Surrogate-model predictions

Within ML-estimated r²SCAN+rVV10, rhombohedral CaMgC2O6(10-11) on orthorhombic PbO(100) is found to have a work of separation (WoS) of 0.37 J m-2.
Within ML-estimated r²SCAN+rVV10, hcp Lu(10-11) on orthorhombic Y4C5(100) is found to have a work of separation (WoS) of 2.36 J m-2.
Within ML-estimated r²SCAN+rVV10, fcc Al(110) on monoclinic LaNbO4(110) (remark: this method failed a lab check: work of separation) is found to have a work of separation (WoS) of 0.82 J m-2.
Within ML-estimated r²SCAN+rVV10, D0a TaNi3(010) on CrB-type NiB(010) is found to have a work of separation (WoS) of 3.99 J m-2.
Within ML-estimated r²SCAN+rVV10, orthorhombic PtGeSe(010) on γ-Li3PO4(101) is found to have a work of separation (WoS) of 0.32 J m-2.
Co(0001) on PtSi(111) (MnP structure) was studied in ML-estimated r²SCAN+rVV10 (remark: this method has passed no lab check, and failed one on pairs that react), where its interfacial cleavage energy equals 3.29 J m-2.
P63/mmc Nb2AlC(0001) on P63/mmc Tm(10-11) was studied in ML-estimated r²SCAN+rVV10, where its work of separation (WoS) equals 3.45 J m-2.
Within ML-estimated r²SCAN+rVV10, tetragonal MoSi2(110) on WC-type ZrTe(11-20) is found to have a work of separation (WoS) of 2.3 J m-2.